Predictions of a model fitted to DFT for real and hypothetical materials:

- a-InO1.09N0.27/4H-SiC: ML-r²SCAN with hybrid band edges (remark: a learned potential made the glass; this method failed a lab check) electron tunneling barrier -1.8 eV
- a-Si31.1Mg4.2La3.1O42.5N19.1: an ML model of a learned potential mass density 3.0 g cm⁻³
- Ga2SeS2 [Imm2, #44]: ML-r²SCAN+rVV10 isotope-pure κ_ph at T = 300 K, averaged over directions (BTE, r2SCAN) 11 W/mK
- fcc Cu, isolated Mg impurity: ML-r²SCAN ΔH_sol (elemental solute reference) 0.1 eV
- SrNb8O14 [Pbam, #55], H_i: an ML model of the study of a defect (r²SCAN, against HSE06's band edges) (remark: further charges may be stable) defect formation energy E_f (E_F at midgap, most favorable chemical potentials) 0.0 eV
- C18H18BNO [P-1, #2]: ML-r²SCAN+rVV10 modulus of rigidity 5 GPa
- MoSiSe4(01-12) slab [P-3m1, #164]: ML-RPBE RPBE-calculated carbon adsorption energy ΔE_C* 3.5 eV
- SrSc2SiO3N2 [P2_12_12_1, #19]: ML-r²SCAN static dielectric constant 19
- Zn (0001) coating on Al2O3 (100) (β-gallia structure): ML-r²SCAN+rVV10 with HSE06 band edges n-type barrier height 2.7 eV
- In4Ga2Fe3Sn2P2Au8 [Fmmm, #69]: ML-r²SCAN bare plasma frequency ω_pl 3.4 eV
- interface of Ba0.5Ca0.5Zr0.75Sn0.25O3 with LaScO3 grown on PrScO3(001): an ML model of a dielectric-dependent hybrid+SOC (remark: this method failed a lab check) CBO (LaScO3 − Ba0.5Ca0.5Zr0.75Sn0.25O3) 0.8 eV
- P213 CoSi(100) on F-43m InSb(110): ML-r²SCAN+rVV10 (remark: this method failed a lab check) work per unit area to separate the interface into two free surfaces 1.5 J m-2
- iron-cobalt-indium amorphous alloy (49 at.% Fe, 43 at.% Co and 8 at.% In): ML-r²SCAN (remark: a learned potential made the glass; the modulus is about 15% above a fully relaxed glass's) modulus of elasticity 137 GPa
- Sc2SbI2 [R-3m, #166]: ML-r²SCAN+D4 modulus of rigidity 15 GPa
- TiMoPd2 [P4/mmm, #123]: ML-r²SCAN predicted VBM–CBM gap 0.0 eV
- crystalline IrW on amorphous HfO2: ML-r²SCAN (remark: a learned potential made the glass; this method failed a lab check) EWF 4.4 eV